Be2SiO4 in No. 122; ML-DFT (r2SCAN); ion-clamped dielectric constant (r²SCAN) 2.9
Ca8TiVS5O5 in No. 87; ML-DFT (r2SCAN); ion-clamped dielectric constant (r²SCAN) 5.3